Within ML-r2SCAN, CdGeLi2S3Te in Cm, monoclinic (at 300 K) is found to have a percentage contribution of tunneling to thermal conductivity of 2.
Ba2Cu3Sn4Zn in P-4m2, tetragonal was studied in ML-r2SCAN, where its reflectivity at the dip wavelength equals 42 %.
Within ML-r2SCAN, Mg2N2Sr in P-3m1, trigonal is found to have a lattice vibrational free energy at 200 K of 50 meV/atom.
NaS(PO4)2 in C2/m was studied in ML-r2SCAN+U, where its lattice vibrational free energy at 100 K equals 95 meV/atom.